## SnGe2TeSe2 (space group Cmc21)
ML-r2SCAN+rVV10 results
hole mass: 0.54 m_e

## C8H21NO3Se (space group P-1)
ML-r²SCAN results
hole mass: 13.4 m_e

## NaTl(SeO4)2 (space group C2/m)
ML-r²SCAN results
hole mass: 2.82 m_e

## Y8Sc23TiO48 (space group P2)
ML-r²SCAN results
hole mass: 45 m_e

## NH4FeF3 (space group P1)
ML-r2SCAN+U+rVV10 results
hole mass: 22.4 m_e

## In3Ge3Br2F19 (space group P21/m)
ML-r²SCAN results
hole mass: 11.3 m_e

## C5H3BrOCr (space group P21/c)
ML-r2SCAN+rVV10 results
hole mass: 21.1 m_e

## PuTe2I2 (space group C2/m)
ML-r2SCAN+rVV10 results
hole mass: 2.93 m_e

## Li2UO4 (space group Pbca)
ML-r²SCAN results
hole mass: 3.4 m_e

## Mg3BeO4 (space group I4/mmm), carriers: holes
ML-HSE06 with spin-orbit coupling where it matters, averaged at 300 K, over all directions results
mean hole mass in HSE06: 1.37 mₑ

## Sr3CuIrO6 (space group C2/c)
ML-r²SCAN results
hole mass: 3.4 m_e

## MgGe(AsO4)2 (space group C2/m)
ML-r²SCAN results
hole mass: 2.06 m_e

## ordered Ba0.5Ca0.5O2 (space group R-3c)
ML-r²SCAN results
hole mass: 2.41 m_e

## InGaTeO6 (space group P-31c)
ML-r²SCAN results
hole mass: 6.0 m_e

## Cs2Sn2Pd2I5Cl5 (space group P212121)
ML-r2SCAN+rVV10 results
hole mass: 2.41 m_e

## C5H10N2Zr5 (space group P-1)
ML-r2SCAN+rVV10 results
hole mass: 2.08 m_e

## La2CoSiO6 (space group P21/c)
ML-r2SCAN+U results
hole mass: 4.9 m_e

## AgCuZrS3 (space group Cmcm)
ML-r²SCAN results
hole mass: 0.65 m_e

## Sm2NiMnO6 (space group C2/c)
ML-r2SCAN+U results
hole mass: 1.34 m_e

## CaHfO(NbO4) (space group C2/c)
ML-r2SCAN+U results
hole mass: 4.0 m_e

## CrNp2O8 (space group C2/m)
ML-r²SCAN results
hole mass: 3.7 m_e

## Y2CoF8 (space group Pmn21)
ML-r2SCAN+U results
hole mass: 41 m_e

## C8H26O4V2 (space group P-1)
ML-r2SCAN+rVV10 results
hole mass: 17.8 m_e

## C24H32NiN8O4S2 (space group Cc)
ML-r2SCAN+rVV10 results
hole mass: 17.6 m_e

## C12H20InN5 (space group P-1)
ML-r2SCAN+rVV10 results
hole mass: 6.3 m_e

## Ca2SnRuO6 (space group P21/c)
ML-r²SCAN results
hole mass: 4.2 m_e

## Ca5PbTe6 (space group C2/m)
ML-r2SCAN+rVV10 results
hole mass: 0.84 m_e

## Fr11Bi2H15Pt4 (space group Pm)
ML-r2SCAN+rVV10 results
hole mass: 3.06 m_e

## Ca2MgCrN4 (space group Pmn21)
ML-r²SCAN results
hole mass: 2.37 m_e

## Fr2NiH4 (space group I4/mmm)
ML-r²SCAN results
hole mass: 10.7 m_e

## WAs4O12 (space group C2/c)
ML-r2SCAN+U results
hole mass: 6.8 m_e

## Ag(H2SO4)3(HSO4) (space group P2/m)
ML-r2SCAN+rVV10 results
hole mass: 16.1 m_e